Machine-learning estimates, not calculations

crystal, symmetry, system, method, remark, result
HfO2, Pca21, "vacancy-assisted Ni on Hf sites (with V_Hf), q = +2, polar orthorhombic", ML-HSE06, -, migration energy 3.09 eV
θ-Al2O3, -, Sn interstitial [+2], ML-predicted r2SCAN, -, migration enthalpy 1.23 eV
3C-SiC, -, nearest-neighbor pair of platinum at a carbon site and substitutional indium on the silicon sublattice, ML-estimated HSE06, shallow levels aren't counted, location of ε(+1/0) above the valence band edge 1.27 eV